Within ML-HSE06 + spin-orbit coupling, InAs0.4375P0.5625/GaAs0.1875Sb0.8125 on InAs(001) (remark: this method failed a lab check) is found to have a ΔE_v (first layer relative to the second layer) of -0.7 eV.

Within ML-r²SCAN+rVV10, C10H8N6Se2Li (Cmce, no. 64) is found to have a valence-band hole effective mass of 4 m₀.

Ta3VGe2C2 (P3m1, no. 156) was studied in ML-r2SCAN, where its plasma frequency equals 4.8 eV.

Within ML-r2SCAN, Sc63Fe (Fmm2, no. 42) is found to have a predicted band gap E_g of 0.0 eV.

Within ML-r²SCAN+rVV10, PtTe2 monolayer/Os(10-10) is found to have a rigid work of separation of 2.3 J m⁻².

Ir(SeO4)2 (P31m, no. 157) was studied in ML-r²SCAN+rVV10 (remark: without LO-TO splitting), where its ω_max(Γ) equals 965 1/cm.

Within ML-r2SCAN, Y5GeS4(101) surface (I4/m, no. 87) is found to have a surface energy of 1.0 J m⁻².

Within ML-r2SCAN, Zn9Ga8SbP13 (P-62m, no. 189) is found to have an average linear thermal expansivity at T = 300 K of 8 10⁻⁶/K.

Within ML-r²SCAN+rVV10, Ni(111) on NaTaO3(120) (orthorhombic perovskite structure) (remark: this method failed a lab check) is found to have an interfacial cleavage energy of 1.0 J m⁻².

Na3TaSe4 (Cm) was studied in ML-r²SCAN+rVV10, where its electron band mass equals 1.8 m₀.

Nb2GaSi2(201) surface (P4/mbm, no. 127) was studied in ML-r2SCAN, where its surface energy equals 1.3 J m⁻².

Mg2PdAu2 (C2/m, no. 12) was studied in ML-r2SCAN, where its formation energy per atom equals -0.6 eV per atom.

Within ML-r²SCAN+rVV10 with HSE06 band edges, Li on the Cd site (LiCd) in HgCdTe2 (P-4m2, no. 115) (remark: further charges may be stable) is found to have a (0/-1) defect level above the top of the valence band of 0.0 eV.

the Al0.25Ga0.75As0.125P0.875/ZnS0.5Se0.25Te0.25 heterojunction on InP(001) was studied in ML-HSE06 + spin-orbit coupling (remark: this method failed a lab check), where its ΔE_v (first layer relative to the second layer) equals 0.3 eV.

Within ML-r2SCAN, ZrSi on amorphous ZrO2 (remark: a learned potential made the glass; this method failed a lab check) is found to have an eWF of 3.8 eV.

Mg3Zn2In (P4/mmm, no. 123) was studied in ML-r2SCAN, where its formation energy per atom equals -0.1 eV per atom.